Estimates, from a fitted model

# ML-estimated shear modulus [GPa]
MoAlGe7Pt3, 49
hexagonal magnesium manganese germanide (MgMn$_{3}$Ge$_{2}$) (P6/mmm, no. 191), 52
copper nitride (Cu$_{5}$N$_{2}$), 40
Al$_{2}$Fe$_{3}$Ge$_{3}$O$_{12}$, 80
HoAs2H6CO8, 15
In$_{2}$Fe$_{3}$Si$_{3}$O$_{12}$, 69
K$_{3}$BF$_{6}$, 12
SiBTa, 160
calcium barium iridium oxide (Ca$_{1.79}$Ba$_{0.21}$IrO$_{4}$), 48
zinc silicide (Zn$_{2}$Si), 51
Ru-Ni-Mn compound RuNi$_{1.95}$Mn$_{0.05}$, 110
CaFe2S2O, 31
Ca2SiGeO6, 90
BaH$_{6}$C$_{2}$O$_{7}$, 12
Ca$_{4}$Gd$_{2}$Zr$_{2}$Cr$_{4}$O$_{17}$, 90
TeH2, 4.7
Pnma LuSiPt, 66
potassium europium iron antimonide (K$_{0.51}$Eu$_{0.49}$Fe$_{2}$Sb$_{2}$), 25
cubic Zr-Mo-V compound ZrMo$_{1.8}$V$_{0.2}$ (Fd$\bar{3}$m, no. 227), 63
europium iodide (EuI$_{3}$), 8
SrLiF3, 47
europium magnesium indium antimonide (Eu$_{6}$Mg$_{3}$In$_{2}$Sb$_{8}$), 24
K0.84Tl0.16F, 15
Cu2Ga0.1Si0.9Te3, 21